Machine-learning estimates, not calculations

Formula, Functional, Remark, Work of separation per unit area [J/m²]
hexagonal Cr2AlC(0001)/cubic ScAs(100) interface, ML-predicted r2SCAN+rVV10, -, 3.04
orthorhombic CoB(001)/hexagonal close-packed Os(10-11) interface, ML-predicted r2SCAN+rVV10, -, 5.45
tetragonal Ni3P(101)/rhombohedral Bi2Te2S(0001) interface, ML-predicted r2SCAN+rVV10, this method failed a lab check: work of separation, 0.99
P63mc ZnS(10-10) [4H polytype] on F-43m BN(110), ML-predicted r2SCAN+rVV10, -, 0.47
Fm-3m YSe(100) on I4/mcm Co2B(101), ML-predicted r2SCAN+rVV10, -, 2.68
monoclinic ZrTe3(001)/cubic BaZrO3(100) interface, ML-predicted r2SCAN+rVV10, this method failed a lab check: work of separation, 0.46
body-centered cubic W(110)/antifluorite Be2C(111) interface, ML-predicted r2SCAN+rVV10, this method failed a lab check: work of separation, 1.88
I4/mcm TiSb2(110) on Ccce AuSn4(001), ML-predicted r2SCAN+rVV10, -, 1.64
orthorhombic NiSi(001)/orthorhombic MgSiN2(010) interface, ML-predicted r2SCAN+rVV10, this method failed a lab check: work of separation, 2.51
trigonal Ti2O(0001)/monoclinic SrAl4O7(100) interface, ML-predicted r2SCAN+rVV10, this method failed a lab check: work of separation, 1.9
hexagonal ZrB2(11-20)/tetragonal NbPd3(001) interface, ML-predicted r2SCAN+rVV10, -, 4.77
orthorhombic IrSi(011)/hexagonal Ho(10-10) interface, ML-predicted r2SCAN+rVV10, -, 4.05
P-3m1 PtTe2(0001) on P6/mmm AlB2(0001), ML-predicted r2SCAN+rVV10, -, 0.74
cubic LaSn3(110)/cubic Mo3Ge(110) interface, ML-predicted r2SCAN+rVV10, -, 3.67
rhombohedral Ti5Al2C3(0001)/cubic YMg(100) interface, ML-predicted r2SCAN+rVV10, -, 2.57
I41/amd Mo2N(001) on Im-3m Mo(110), ML-predicted r2SCAN+rVV10, -, 4.33
cubic HfRu(111)/trigonal Ta2C(0001) interface, ML-predicted r2SCAN+rVV10, -, 5.01
cubic YB6(110)/orthorhombic FeSe2(010) interface, ML-predicted r2SCAN+rVV10, this method failed a lab check: work of separation, 1.46
bct In(110)/orthorhombic Ti3B4(001) interface, ML-predicted r2SCAN+rVV10, -, 2.12
Ama2 Sr2SnS4(100) on I4/mmm CsAuCl3(112), ML-predicted r2SCAN+rVV10, -, 0.48
hexagonal MgB2(10-11)/hexagonal PtSn(10-11) interface, ML-predicted r2SCAN+rVV10, -, 2.44
cubic TiC(100)/MAX-phase Ti2GaN(0001) interface, ML-predicted r2SCAN+rVV10, -, 4.35
hexagonal Hf(10-11)/fcc Cu(111) interface, ML-predicted r2SCAN+rVV10, -, 3.69
I-42d ZnGeAs2(100) on I-42d ZnSnP2(100), ML-predicted r2SCAN+rVV10, -, 1.16